Hf(0001) deposited on BiOCl(001) | ML-r²SCAN+rVV10 with HSE06 band edges (remark: this method failed a lab check) | Schottky barrier Φ_n: -0.08 eV
Au(111) deposited on InF₃(101̄4), lattice match 2 | ML-r²SCAN+rVV10 with HSE06 band edges (remark: this method failed a lab check) | Schottky barrier Φ_n: 2.05 eV
ScGe₂(010) deposited on HgCdTe₂(100) [zincblende (110)] | ML-r²SCAN+rVV10 with HSE06 band edges (remark: this method failed a lab check) | Schottky barrier Φ_n: -0.33 eV
TbZn(110) deposited on BS(0001) (P6₃/mmc) | ML-r²SCAN+rVV10 with HSE06 band edges (remark: this method failed a lab check; 4f levels left out) | Schottky barrier Φ_n: 0.72 eV
TiC(100) deposited on cubic LaAlO₃(110) | ML-r²SCAN+rVV10 with HSE06 band edges (remark: this method failed a lab check) | Schottky barrier Φ_n: 1.30 eV
MnPd(101) deposited on MgCN₂(011̄2) | ML-r²SCAN+rVV10 with HSE06 band edges (remark: this method failed a lab check) | Schottky barrier Φ_n: 2.37 eV
Mo(110) deposited on PbClF(001) | ML-r²SCAN+rVV10 with HSE06 band edges (remark: this method failed a lab check) | Schottky barrier Φ_n: 0.93 eV
TaSe₃(101̄) deposited on HgCdTe₂(001) [zincblende (100)] | ML-r²SCAN+rVV10 with HSE06 band edges (remark: this method failed a lab check) | Schottky barrier Φ_n: 0.32 eV
P-421c Pd4Se(001) on P4/mbm KAlF4(001) | ML-r²SCAN+rVV10 with HSE06 band edges (remark: this method failed a lab check) | Schottky barrier Φ_n: 4.83 eV
R-3m PtTe(0001) on P-3m1 La2O3(0001) | ML-r²SCAN+rVV10 with HSE06 band edges (remark: this method failed a lab check) | Schottky barrier Φ_n: 3.64 eV
YGa₂(101̄1) deposited on TbAsO₄(110) | ML-r²SCAN+rVV10 with HSE06 band edges (remark: this method failed a lab check; 4f levels left out) | Schottky barrier Φ_n: 1.24 eV
R-3m Ti5Al2C3(0001) on I4/mcm SrS2(001) | ML-r²SCAN+rVV10 with HSE06 band edges (remark: this method failed a lab check) | Schottky barrier Φ_n: 1.50 eV
AuSn(0001) deposited on LiTaO₃(112̄0) | ML-r²SCAN+rVV10 with HSE06 band edges (remark: this method failed a lab check) | Schottky barrier Φ_n: 0.91 eV
LaCd(110) deposited on hexagonal CdSe(101̄0) | ML-r²SCAN+rVV10 with HSE06 band edges (remark: this method failed a lab check) | Schottky barrier Φ_n: -0.22 eV
LaPt₂(100) deposited on LaOS(201) | ML-r²SCAN+rVV10 with HSE06 band edges (remark: this method failed a lab check) | Schottky barrier Φ_n: 0.98 eV
P6/mmm ZrB2(11-20) on F-43m BN(110) | ML-r²SCAN+rVV10 with HSE06 band edges (remark: this method failed a lab check) | Schottky barrier Φ_n: 2.98 eV
Fe(100) deposited on MnO(100) | ML-r²SCAN+rVV10 with HSE06 band edges (remark: this method failed a lab check) | Schottky barrier Φ_n: 0.98 eV
Cd(101̄1) deposited on ZnSe(110) | ML-r²SCAN+rVV10 with HSE06 band edges (remark: this method failed a lab check) | Schottky barrier Φ_n: 0.95 eV
In(101) deposited on CoI(111)A (F4̄3m), lattice match 2 | ML-r²SCAN+rVV10 with HSE06 band edges (remark: this method failed a lab check) | Schottky barrier Φ_n: 1.32 eV
Al(100) deposited on Nd₂O₃(0001) | ML-r²SCAN+rVV10 with HSE06 band edges (remark: this method failed a lab check; 4f levels left out) | Schottky barrier Φ_n: 1.38 eV
Cu(110) deposited on Ba₅Sb₄(201), lattice match 2 | ML-r²SCAN+rVV10 with HSE06 band edges (remark: this method failed a lab check) | Schottky barrier Φ_n: 0.18 eV
Ccce AuSn4(010) on R-3m Bi2Te3(0001) | ML-r²SCAN+rVV10 with HSE06 band edges (remark: this method failed a lab check) | Schottky barrier Φ_n: -0.76 eV
CoPt(100) deposited on LaLuO₃(100) | ML-r²SCAN+rVV10 with HSE06 band edges (remark: this method failed a lab check) | Schottky barrier Φ_n: 3.19 eV
Fd-3m LaPt2(110) on P-3m1 CaMg2Bi2(10-11) | ML-r²SCAN+rVV10 with HSE06 band edges (remark: this method failed a lab check) | Schottky barrier Φ_n: 0.66 eV
Nb₃Ge(110) deposited on MgO(100) | ML-r²SCAN+rVV10 with HSE06 band edges (remark: this method failed a lab check) | Schottky barrier Φ_n: 2.32 eV
Au(111) deposited on BaPbO₃(001) | ML-r²SCAN+rVV10 with HSE06 band edges (remark: this method failed a lab check) | Schottky barrier Φ_n: -0.53 eV
NbAu₂(101̄0) deposited on cubic CdS(110) | ML-r²SCAN+rVV10 with HSE06 band edges (remark: this method failed a lab check) | Schottky barrier Φ_n: 0.06 eV
Cu(110) deposited on AlGaN₂(100) [wurtzite (11-20)], lattice match 4 | ML-r²SCAN+rVV10 with HSE06 band edges (remark: this method failed a lab check) | Schottky barrier Φ_n: 2.07 eV
NbP(101) deposited on cubic HfO₂(110) | ML-r²SCAN+rVV10 with HSE06 band edges (remark: this method failed a lab check) | Schottky barrier Φ_n: 1.74 eV
LaMg(111) deposited on Bi₂Se₃(0001) | ML-r²SCAN+rVV10 with HSE06 band edges (remark: this method failed a lab check) | Schottky barrier Φ_n: -0.55 eV
PtCoO₂(011̄2) deposited on BaAgSb(101̄0) | ML-r²SCAN+rVV10 with HSE06 band edges (remark: this method failed a lab check) | Schottky barrier Φ_n: 0.66 eV
ThTe(110) deposited on InGa₃N₄(010) [wurtzite (11-20)] | ML-r²SCAN+rVV10 with HSE06 band edges (remark: this method failed a lab check) | Schottky barrier Φ_n: 0.07 eV